# Properties predicted by machine learning for known or invented materials (not first-principles results)

Within ML-r²SCAN, PdSi$_2$ (No. 225) is found to have a predicted band-gap energy of 0.00 eV. the Ru$_4$As$_3$(100) surface (No. 12) was studied in ML-r²SCAN, where its hydrogen adsorption energy calculated with the r²SCAN functional equals -0.36 eV. Within ML-HSE06+SOC, the interface of GaSb with In$_{0.0625}$Ga$_{0.9375}$As$_{0.5}$P$_{0.5}$ grown on GaP(001) (remark: this method failed a lab check) is found to have a conduction band step from GaSb to In$_{0.0625}$Ga$_{0.9375}$As$_{0.5}$P$_{0.5}$ of 0.41 eV. CaSi on GaSb(110) was studied in ML-r²SCAN, where its interface energy equals -0.28 J/m².